ML estimates (not first-principles results).

[ML-r2SCAN] Y₂Ti₂Al₂NiAu₂ (Cmmm): reflectivity for light of wavelength 650 nm = 55 %